A fitted model's guesses (not simulated directly)

We ran ML-r2SCAN+U on CuSnWO6 in C2/c and found that its largest spin moment within a sphere is 0.76 μB.

When NaTe5O12 in C2/m is calculated with ML-r2SCAN+U+rVV10 shifted to the HSE06 gap, the birefringence at 589 nm is 0.29.